## Pb2NiWO6 (P-1), Ni and W on each other's sites, charge: 0
ML-r2SCAN+U results
site-exchange energy for two neighboring atoms: 2.52 eV

## trigonal GeAs4Te7 (P-3m1), As–Ge antisite pair, charge: 0
ML-r2SCAN+rVV10 results
site-exchange energy for two neighboring atoms: 0.03 eV

## cubic GaSb (F-43m), Ga–Sb antisite pair, charge: 0
ML-r2SCAN+rVV10 results
site-exchange energy for two neighboring atoms: 1.37 eV

## cubic BaYNi3PdO8 (Fd-3m), Pd–Ni antisite pair, charge: 0
ML-r2SCAN+U results
site-exchange energy for two neighboring atoms: 0.77 eV